According to ML-r2SCAN meta-GGA, amorphous strontium silicon titanium oxide (Si/(Sr+Si+Ti) = 0.19, Ti/(Sr+Si+Ti) = 0.05) (remark: a learned potential made the glass) has an estimated E_g including tail states of 3.38 eV.
At the ML-r²SCAN+D3 level, a-Ga–Ge–Te (4 at.% Ga, 8 at.% Ge and 88 at.% Te) (remark: a learned potential made the glass) shows an estimated bandgap energy with band tails omitted of 0.88 eV.
At the ML-HSE06 hybrid DFT level, amorphous Si50Al50 oxide (remark: a learned potential made the glass) shows an estimated E_g including tail states of 5.71 eV.
According to ML-r²SCAN+D3, amorphous Sb35As16Se49 (remark: a learned potential made the glass) has an estimated bandgap energy with band tails omitted of 1.38 eV.
According to ML-r2SCAN meta-GGA, a-AlSiLaOx (Al:Si:La = 56:23:21) (remark: a learned potential made the glass) has an estimated E_g including tail states of 4.28 eV.
According to ML-r2SCAN meta-GGA, a-Si-Ta-Ga-O-N (cation ratio Si:Ta:Ga = 66:25:9, N/(N+O) = 0.32) (remark: a learned potential made the glass) has an estimated E_g including tail states of 2.50 eV.
At the ML-r2SCAN meta-GGA level, amorphous As96Al4 oxynitride with 16% N (remark: a learned potential made the glass) shows an estimated E_g including tail states of 2.69 eV.
According to ML-r2SCAN meta-GGA, amorphous Sr37Si35Y28 oxide (remark: a learned potential made the glass) has an estimated E_g including tail states of 4.22 eV.
According to ML-r2SCAN meta-GGA, amorphous Al55Si45 oxynitride with 16% N (remark: a learned potential made the glass) has an estimated E_g including tail states of 3.67 eV.
According to ML-HSE06 hybrid DFT, a-Ge–Si–Sb–Te–Se (27 at.% Ge, 8 at.% Si, 6 at.% Sb, 37 at.% Te and 22 at.% Se) (remark: a learned potential made the glass) has an estimated bandgap energy with band tails omitted of 1.56 eV.
At the ML-HSE06 hybrid DFT level, amorphous Ge27Sb22Te51 (remark: a learned potential made the glass) shows an estimated bandgap energy with band tails omitted of 1.19 eV.
At the ML-HSE06 hybrid DFT level, a-Mg–Ge–Te–Se (15 at.% Mg, 21 at.% Ge, 31 at.% Te and 33 at.% Se) (remark: a learned potential made the glass) shows an estimated bandgap energy with band tails omitted of 1.85 eV.